ML estimates for known or invented materials:

According to ML-r2SCAN+rVV10, ScBeIn$_2$SiAs$_4$P (space group P$\bar{1}$, triclinic) has a bulk modulus of 71 GPa.
According to ML-r2SCAN+rVV10, a tetragonal FePt(101)/cubic GaSb(100) junction (remark: this method failed a lab check) has an interface separation energy of 2.19 J/m2.
According to ML-r2SCAN with HSE06's shift, SiAlBO$_x$ glass (Si:Al:B = 49:30:21) (remark: a learned potential made the glass; this method failed a lab check) has an estimated optical band gap (Tauc) of 6.91 eV.
At the ML-hybrid DFT (HSE06) level, NASICON-type MnTi$_4$(PO$_4$)$_6$(3$\bar{1}$$\bar{2}$1) (from the bulk band edges) shows an ionization potential (IP) of 9.48 eV.
According to ML-r2SCAN+rVV10, Cu and Al on each other's sites in CuAlSe2 (space group I-42d) (charge: 0) has a formation energy of a close antisite pair of 1.25 eV.
At the ML-r2SCAN+U level, YFe$_2$NbO$_7$ (space group Imma, orthorhombic) shows a bulk modulus of 197 GPa.
According to ML-DFT (r2SCAN), brownmillerite Sr$_2$MnAlO$_5$(211) has a surface energy γ of 1.33 J/m2.
At the ML-DFT (r2SCAN) level, MoCr$_2$Pd$_9$ (space group P$\bar{6}$m2, hexagonal) shows a G-modulus of 63 GPa.